Crystal	Method	Remark	Static dielectric constant
non-crystalline Te0.47Zr0.19B0.2Ti0.14O1.9	ML-r2SCAN meta-GGA	a learned potential made the glass	17.0
non-crystalline C-H-Si-N (18 at.% H, 8 at.% Si and 3 at.% N, balance C, ρ = 2.795 g/cm³)	ML-r2SCAN meta-GGA	a learned potential made the glass	11.4
glassy tantalum zinc titanium germanium oxide (Zn/(Ta+Zn+Ti+Ge) = 0.32, Ti/(Ta+Zn+Ti+Ge) = 0.18, Ge/(Ta+Zn+Ti+Ge) = 0.09)	ML-r2SCAN meta-GGA	a learned potential made the glass	17.8
non-crystalline B0.75In0.13Ga0.12O1.5	ML-r2SCAN meta-GGA	a learned potential made the glass	5.81
non-crystalline Si0.49K0.27B0.13Na0.11O1.365	ML-r2SCAN meta-GGA	a learned potential made the glass	5.59
amorphous N50Zr50 oxide	ML-r2SCAN meta-GGA	a learned potential made the glass	14.8
non-crystalline Ge0.24Si0.43Se0.33	ML-r2SCAN meta-GGA	a learned potential made the glass	13.1
non-crystalline Zn0.69Hf0.31O1.31	ML-r2SCAN meta-GGA	a learned potential made the glass	15.6
non-crystalline Si0.46Hf0.42Ti0.12O2	ML-r2SCAN meta-GGA	a learned potential made the glass	9.8
non-crystalline Ge0.39Si0.37Sb0.24	ML-r2SCAN meta-GGA	a learned potential made the glass	21.0
non-crystalline Si0.45La0.22Sr0.19Zr0.14O1.7	ML-r2SCAN meta-GGA	a learned potential made the glass	12.3
non-crystalline silicon lanthanum aluminum oxynitride (La/(Si+La+Al) = 0.19, Al/(Si+La+Al) = 0.14, N/(N+O) = 0.59)	ML-r2SCAN meta-GGA	a learned potential made the glass	11.8
amorphous Mg56N44 oxynitride with 22% N	ML-r2SCAN meta-GGA	a learned potential made the glass	8.9
amorphous Zr66Mg21B13 oxide	ML-r2SCAN meta-GGA	a learned potential made the glass	19.2
glassy niobium lutetium bismuth silicon oxide (Lu/(Nb+Lu+Bi+Si) = 0.2, Bi/(Nb+Lu+Bi+Si) = 0.15, Si/(Nb+Lu+Bi+Si) = 0.05)	ML-r2SCAN meta-GGA	a learned potential made the glass	20.3
non-crystalline La0.64Al0.36O1.5	ML-r2SCAN meta-GGA	a learned potential made the glass	20.0
amorphous Ge20In5Se75	ML-r2SCAN meta-GGA	a learned potential made the glass	9.0
non-crystalline Zr0.97Ca0.03O1.97	ML-r2SCAN meta-GGA	a learned potential made the glass	23.9
non-crystalline Y0.56Zr0.28Al0.16O1.64	ML-r2SCAN meta-GGA	a learned potential made the glass	18.7
non-crystalline Ta0.62W0.29Ti0.09O2.6	ML-r2SCAN meta-GGA	a learned potential made the glass	17.0
non-crystalline Hf0.93Te0.07O2	ML-r2SCAN meta-GGA	a learned potential made the glass	19.1
amorphous Al54W46 oxide	ML-r2SCAN meta-GGA	a learned potential made the glass	8.1
non-crystalline Sn0.62Si0.23In0.15O1.925	ML-r2SCAN meta-GGA	a learned potential made the glass	12.2
non-crystalline B–C (25 at.% B and 75 at.% C, ρ = 2.598 g/cm³)	ML-r2SCAN meta-GGA	a learned potential made the glass	14.7